Estimates from a network trained on simulations:

compound & space group & functional & largest phonon band gap [cm-1] \\
\hline
intermetallic CaSc$_3$Cr$_{13}$Ga$_3$ & No. 160 & ML-DFT-r2SCAN & 1 \\
barium strontium sulfide Ba$_3$SrS$_4$ & No. 148 & ML-r2SCAN+U & 6 \\
CdGeAs2 & I-42d & ML-DFT-r2SCAN & 16 \\
intermetallic FeRh$_5$Zn$_2$ & No. 148 & ML-DFT-r2SCAN & 0 \\
Ga2NiPtO6 & P-1 & ML-r2SCAN+U & 16 \\
zinc indium scandium fluoride ZnInScF$_6$ & No. 149 & ML-r2SCAN+U & 27 \\
yttrium nickel tungsten oxide Y$_4$Ni$_9$W$_3$O$_{26}$ & No. 70 & ML-r2SCAN+U & 27 \\
SrAl2O4 & Pmmn & ML-r2SCAN+U & 1 \\
magnesium manganese chromium oxide MgMn$_4$Cr$_2$O$_{12}$ & No. 5 & ML-r2SCAN+U & 3 \\
silver manganese bismuth telluride AgMnBiTe$_3$ & No. 8 & ML-r2SCAN+rVV10 & 12 \\
Mg$_2$Zn$_2$TeSe$_3$ & No. 5 & ML-r2SCAN+rVV10 & 40 \\
Ru3Fe5O12 & Ia-3d & ML-DFT-r2SCAN & 24 \\
Mg2ZnSb2 & P3m1 & ML-DFT-r2SCAN & 8 \\
Al$_2$InTeAsSe$_2$S$_4$ & No. 1 & ML-r2SCAN+rVV10 & 41 \\
PtSnSe & Pca21 & ML-DFT-r2SCAN & 3 \\
radium manganese tantalum oxide Ra$_4$Mn$_3$TaO$_{12}$ & No. 1 & ML-r2SCAN+U & 17 \\